Q: What does ML-r2SCAN on a learned potential's paths give for Sc_i diffusion in Sc5Ge3 [P6_3/mcm, no. 193] (path: the easiest)?
A: The Em is 0.60 eV.

Q: What does ML-r2SCAN on a learned potential's paths give for Sc vacancy migration in Sc3InC [Pm-3m, no. 221] (path: the easiest)?
A: The Em is 1.81 eV.

Task: estimate the ML-r2SCAN+rVV10 on a learned potential's paths result for Sr_i diffusion in Sr5Sn2As6 [Pbam, no. 55] (ion charge: 2, path: the easiest).
Answer: Em 0.83 eV

Task: estimate the ML-r2SCAN+U on a learned potential's paths result for Sr_i diffusion in distrontium stannate [I4_1/acd, no. 142] (ion charge: 2, path: the easiest).
Answer: Em 0.72 eV

Task: estimate the ML-r2SCAN on a learned potential's paths result for Ag migration by the interstitial mechanism in Rh2AgZn3 [Cmmm] (path: the easiest).
Answer: Em 0.21 eV

Q: What does ML-r2SCAN+rVV10 on a learned potential's paths give for Sn vacancy migration in Sn7RuO16 [R-3, no. 148] (ion charge: 2, path: the easiest)?
A: The Em is 2.58 eV.

Q: What does ML-r2SCAN on a learned potential's paths give for Ga_i diffusion in IrGa2 [P6/mmm, no. 191] (path: the easiest)?
A: The Em is 0.53 eV.

Task: estimate the ML-r2SCAN on a learned potential's paths result for Ge_i diffusion in La5Ge6 [Cmmm, no. 65] (path: the easiest).
Answer: Em 0.46 eV